| Formula | Space group | Case | Theory | Remark | Result |
|---|---|---|---|---|---|
| La₂Mg₃Rh₂ intermetallic | No. 12 | - | ML-DFT (r2SCAN) | - | shear modulus of elasticity 24.0 GPa |
| CsInSb₄ (cesium indium antimonide) | No. 43 | Vac_Cs | ML-DD-RSH-CAM | further charges may be stable | (0/+1) defect level above the top of the valence band 0.02 eV |
| Zr₁₂TaIn₃ intermetallic | No. 123 | (100) surface | ML-DFT (r2SCAN) | - | WF 3.66 eV |
| Sc₆AsS₃ | No. 12 | - | ML-DFT (r2SCAN) | - | formation energy -1.57 eV/atom |
| Ti₂FeCd₂ intermetallic | No. 139 | - | ML-DFT (r2SCAN) | - | formation energy -0.09 eV/atom |
| MnMoAs₂S₄ | No. 14 | - | ML-DFT (PBEsol) | - | shear modulus of elasticity 28.7 GPa |
| In0.6875Al0.25Ga0.0625P/In0.5Al0.5As0.0625P0.9375 on InAs0.375P0.625(001) | - | - | ML-HSE06 with spin–orbit coupling | this method failed a lab check | barrier height for holes going from the first layer to the second layer 0.04 eV |
| U₁₀Tl₂Se₄S₃(121̄) surface | No. 6 | - | ML-DFT (r2SCAN) | - | WF 3.19 eV |
| orthorhombic barium titanium oxide | - | K_Ba | ML-hybrid DFT (HSE06) | further charges may be stable | acceptor ionization energy (-1/0) 0.36 eV |
| NiAl(110)–In₂O₃(110) (bixbyite type) interface | - | - | ML-r²SCAN+rVV10 | this method failed a lab check | reversible work per unit area to separate the interface into two free surfaces 1.86 J/m2 |
| SnS (tin(II) sulfide) | No. 62 | N_S, at the defect's most favorable μ limit | ML-r²SCAN+rVV10 with HSE06 band edges | further charges may be stable | formation energy ΔEf with the Fermi level at the center of the bandgap 2.00 eV |
| ZnInGaSe₃S | No. 1 | Hᵢ | ML-r²SCAN+rVV10 with HSE06 band edges | further charges may be stable | acceptor ionization energy (-1/0) 1.93 eV |